Task: estimate the ML-r2SCAN+rVV10 result for Fm-3m Ag(100) on C2/m AlNbO4(110).
Answer: minimum interfacial distance 2.38 Å

Q: What does ML-r2SCAN+rVV10 give for the tetragonal Ca4Sb2O(001)/zinc-blende AlSb(110) interface?
A: The minimum interfacial distance is 2.83 Å.

Task: estimate the ML-r2SCAN+rVV10 result for the cubic Ni3Ge(110)/tetragonal CuAlSe2(101) interface.
Answer: minimum interfacial distance 2.26 Å

Q: What does ML-r2SCAN+rVV10 give for the hexagonal Ta2AlC(0001)/cubic LaSe(100) interface?
A: The minimum interfacial distance is 2.73 Å.

Task: estimate the ML-r2SCAN+rVV10 result for P-421m BaSe3(100) on I41/a SrZnF4(001), fit 2.
Answer: minimum interfacial distance 2.56 Å

Task: estimate the ML-r2SCAN+rVV10 result for the trigonal TiTe2(0001)/η′-Cu6Sn5(110) interface.
Answer: minimum interfacial distance 2.53 Å

Q: What does ML-r2SCAN+rVV10 give for P63mc BeO(10-10) on I41/amd GdVO4(100)?
A: The minimum interfacial distance is 1.66 Å.

Task: estimate the ML-r2SCAN+rVV10 result for the cubic TaN(100)/tetragonal Nb3B2(100) interface.
Answer: minimum interfacial distance 2.11 Å

Q: What does ML-r2SCAN+rVV10 give for the B2 ErMg(100)/orthorhombic Rb2Se3(110) interface?
A: The minimum interfacial distance is 2.62 Å.

Task: estimate the ML-r2SCAN+rVV10 result for the cubic YZn(110)/hcp Er(0001) interface.
Answer: minimum interfacial distance 2.97 Å

Q: What does ML-r2SCAN+rVV10 give for the hexagonal Ti(10-10)/fluorite-type NiSi2(111) interface?
A: The minimum interfacial distance is 2.45 Å.

Task: estimate the ML-r2SCAN+rVV10 result for Pnma TiSi(001) on F-43m InP(110).
Answer: minimum interfacial distance 2.31 Å

Task: estimate the ML-r2SCAN+rVV10 result for the orthorhombic InS(100)/cubic BaSnO3(110) interface.
Answer: minimum interfacial distance 2.10 Å

Task: estimate the ML-r2SCAN+rVV10 result for the fcc Rh(111)/orthorhombic MgTi2O5(001) interface.
Answer: minimum interfacial distance 2.12 Å

Q: What does ML-r2SCAN+rVV10 give for the orthorhombic Sb2Se3(100)/cubic ZnSe(100) interface?
A: The minimum interfacial distance is 2.56 Å.

Q: What does ML-r2SCAN+rVV10 give for the fluorite-type NiSi2(110)/orthorhombic MgTe2O5(001) interface?
A: The minimum interfacial distance is 2.10 Å.